Estimated by a model fitted to DFT

When Fm-3m K2Te(111) on Fm-3m Ba2MgWO6(111) is calculated with surrogate r²SCAN+rVV10, the work of separation (WoS) is 0.89 J/m^2.

We ran surrogate r²SCAN+rVV10 on TaSi2(10-10) on KZnF3(110) (remark: this method failed a lab check: work of separation) and found that its work of separation (WoS) is 1.23 J/m^2.